Surrogate-model predictions

ML-HSE06 gives a single Re atom replacing Zr paired with Sr substituting for Hf at nearest-neighbour distance in HfZrO4 in Pc (an ordered alloy) a binding energy associated with Re_Zr(-1) + Sr_Hf(-2) → Re_Zr–Sr_Hf(-3) of -0.05 eV.
ML-estimated HSE06 gives interstitial Ni paired with an O_i interstitial in α-Al2O3 (remark: shallow levels aren't counted) a depth of the 0/-1 level below the CBM of 3.94 eV.
estimated HSE06 gives As on O's site next to Y on Zn's site in InGaZnO4 in P2/m (an ordered alloy) (remark: shallow levels aren't counted) a +2/+1 thermodynamic level (from VBM) of 1.52 eV.
estimated HSE06 gives N on the Si site next to Pd at a Si site in silicon (remark: shallow levels aren't counted) an energy of the +1/0 transition above the valence band top of 0.42 eV.
estimated HSE06 predicts that substitutional Mo on the Si site with an extra Cr atom between lattice sites as its nearest neighbour in orthorhombic Si2N2O has a binding energy (positive if they attract) (between neutral defects) of 1.25 eV.
ML-predicted HSE06 predicts that Y at a site normally held by Al immediately neighbouring substitutional N on the O site in rhombohedral LaAlO3 in R-3c has an energy released by the reaction N_O(+3) + Y_Al(0) → N_O–Y_Al(+3) of 0.34 eV.
surrogate HSE06 gives a potassium interstitial beside niobium in place of one silicon atom in α-quartz SiO2 a binding energy of the neutral pair of 3.09 eV.
ML-predicted HSE06 gives a complex of a chromium atom at an interstitial site and a fluorine interstitial in wurtzite ZnO (remark: shallow levels aren't counted) a transition level for +2/+1 relative to the VBM of 0.75 eV.
ML-HSE06 gives Ag occupying one Ga site directly beside F substituting for N in hexagonal GaN a binding energy (Fermi level at the conduction band's bottom) of 1.83 eV.
surrogate HSE06 predicts that the Ba_Zr-Ca_Zr pair in monoclinic ZrO2 has a binding energy (positive if they attract) (Ba_Zr(+1) + Ca_Zr(0) → Ba_Zr–Ca_Zr(+1)) of 1.45 eV.
ML-HSE06 predicts that a complex of a Na atom at an interstitial site and interstitial Na in zinc-blende SiGe in F-43m (an ordered alloy) has a reaction energy gain for Na_i(+1) + Na_i(+1) → Na_i–Na_i(+2) of -0.27 eV.
ML-predicted HSE06 predicts that a single Al vacancy next to Sb substituting for Al in zinc-blende AlAs has a binding energy (positive if they attract) (Sb_Al(+2) + v_Al(-1) → Sb_Al–v_Al(+1)) of 1.12 eV.
surrogate HSE06 gives the interstitial Sb atom in charge state +1 in ZrSiO4 (zircon-type) a migration barrier of 0.54 eV.
estimated HSE06 gives a nearest-neighbor pair of lithium in place of one gallium atom and a silver atom occupying a gallium site in β-Ga2O3 a complex binding energy, Ag_Ga(0) + Li_Ga(0) → Ag_Ga–Li_Ga(0) of 1.35 eV.
ML-estimated HSE06 gives interstitial Be next to interstitial vanadium (V, which isn't a vacancy) in 4H-SiC in P63mc (remark: shallow levels aren't counted) a transition level below conduction band (0/-1) of 0.1 eV.
surrogate HSE06 gives a complex of a Mg atom occupying a Ga site and Ti on the Ga site in zinc-blende GaP in F-43m a binding energy (attraction positive) for Mg_Ga(-1) + Ti_Ga(+1) → Mg_Ga–Ti_Ga(0) of 0.44 eV.
ML-predicted r2SCAN predicts that vacancy-mediated indium diffusion in GeO2 in P42/mnm (rutile, on Ge's site, paired with a vacancy of Ge, charge -5) has an energy barrier for diffusion (excluding formation) of 2.51 eV.
ML-predicted HSE06 gives a complex of a Ti_B substitution and the boron vacancy in cubic BN a binding energy (positive if they attract) (Ti_B(+1) + v_B(-2) → Ti_B–v_B(-1)) of 3.06 eV.
ML-predicted r2SCAN gives the Te_O-V_O pair in the +2 charge state in HfSiO4 (zircon-type) a migration energy of 3.48 eV.
surrogate HSE06 predicts that Ca on Si's site next to Si on N's site in β-Si3N4 has a binding energy associated with Ca_Si(0) + Si_N(+1) → Ca_Si–Si_N(+1) of 4.27 eV.
ML-estimated r2SCAN predicts that diffusing Zr interstitials, q = +1 in zinc-blende CdTe has a rate-limiting migration barrier of 1.3 eV.
ML-DFT-HSE06 predicts that a vanadium interstitial defect complexed with a C-for-O substitution in monoclinic HfO2 in P21/c (remark: shallow levels aren't counted) has an E_c − ε(+7/+6) of 3.98 eV.
surrogate HSE06 predicts that a Nb atom occupying an Al site paired with a Sn atom occupying an Al site in wurtzite AlN in P63mc has a binding energy (positive if they attract) (Nb_Al(-1) + Sn_Al(-1) → Nb_Al–Sn_Al(-2)) of 0.8 eV.
ML-estimated HSE06 predicts that the In-on-Sn substitution adjacent to In on the Sn sublattice in rutile SnO2 in P42/mnm has an energy gain upon In_Sn(0) + In_Sn(0) → In_Sn–In_Sn(0) of 0.73 eV.